Machine-learning estimates, not calculations

estimated r²SCAN predicts that diffusion of interstitial Ti in wurtzite zinc oxide (2+ charge state) has a migration barrier of 1.1 eV. ML-r²SCAN gives diffusion of interstitial Ti in zinc-blende ZnSe (1+ charge state) a migration barrier of 1.31 eV.